Estimates for ideal, clean interfaces

Within estimated r²SCAN+rVV10, P-6m2 WC(10-11) on Fm-3m Na2Te(110) (remark: this method failed a lab check: work of separation) is found to have a separation work of 1.1 J/m2.

tetragonal Pb2ZrTiO6(110) [perovskite (100)] with an orthorhombic K2PtS2(001) overlayer was studied in estimated r²SCAN+rVV10, where its separation work equals 0.5 J/m2.

cubic KBr(100) with a cubic TaN(100) overlayer was studied in estimated r²SCAN+rVV10 (remark: this method failed a lab check: work of separation), where its separation work equals 0.4 J/m2.

Within estimated r²SCAN+rVV10, Pm-3n Cr3Si(100) on P-6m2 GaSe(0001) (remark: this method failed a lab check: work of separation) is found to have a separation work of 1.3 J/m2.